Estimates, from a fitted model

For each compound: ML-estimated Debye temperature Θ_D [kelvins]; ML-estimated highest optical phonon frequency [cm⁻¹]; ML-estimated shear modulus μ [GPa]; ML-estimated bulk modulus [GPa]
FeWS3 (C2/c), 286 431 39.7 65
SmGe2Ho2, 272 206 48.2 74
CuRh₂Se₃.₆₈Te₀.₃₂, 194 263 24.6 90
Sr₃Co₁₇V₂P₁₁, 454 449 86 160
LiSeO₃, 349 893 22.7 36
LaRu₂Sb₀.₅Bi₁.₅, 205 237 40.8 90
TaTl₁.₆₉S₀.₃₁, 146 286 27.0 79
Re₃Ge₅.₉₃Ga₁.₀₇, 418 295 113 180
Sb₂Pd₂Pb (P4/mbm), 186 181 25.2 80
Bi0.32PdPb1.68, 154 148 20.3 75
HoBIr₃, 298 509 104 230
Nb₂P₀.₁As₀.₉C, 524 621 126 220
V₃Si₂, 647 524 117 190
CaLuC₂ (Cm), 355 1097 52 90
LaMn4Ni12 (Im-3), 375 308 71 140
Lu₂Si₂Ge, 318 372 56 90
Ba₂Hf, 114 113 8.8 16
Co₀.₆Ni₀.₄, 456 281 81 190
K2Pr3NbWO11, 366 846 46.2 100
P2PdZn, 343 410 48.6 110
Ho₄GaIr (F4̄3m), 213 206 34.4 77
Mn₅Al₄Bi₅, 195 323 24.1 44
BaHfPd, 158 183 18.3 50
CoMgPd₁₀Te, 262 231 49.7 160
Ta₄Pt₃S₁₆, 232 415 27.3 45
SrCu₂As₁.₃₆Sb₀.₆₄, 237 198 24.3 65
MnSeTe, 228 219 26.7 44
YZnBaO4, 398 648 55 110
Fe₂.₂Pd₅.₈, 325 232 64 190
SSnIr₂, 244 382 63 160
In₂Ir, 242 193 50 120
Fe₀.₅Rh₁.₅, 432 235 118 230